Calculated results with some random noise added

α-Al₂O₃, hydrogen–hafnium defect pair (Hᵢ–Hf_Al)
functional: approximate HSE06
(−/2−) double acceptor level above the valence band: 8.1 eV

monoclinic HfO₂ [P2₁/c], zirconium–scandium defect pair (Zr_Hf–Sc_Hf)
functional: approximate HSE06
(0/−) acceptor level above the valence band: 0.27 eV